Estimated by a model fitted to DFT

surrogate HSE06 gives the Bi_Ge-Te_Ge pair in germanium a binding energy at E_F = the valence band's top of -0.69 eV.
ML-HSE06 gives a complex of a Fe interstitial and a Ni interstitial in silicon a binding energy of the 0 complex of 0.18 eV.